Surrogate-model predictions

At the ML-r2SCAN level, the -4 state of Cd_C with a neighbouring V_C in SiC (3C) shows a migration barrier of 4.87 eV.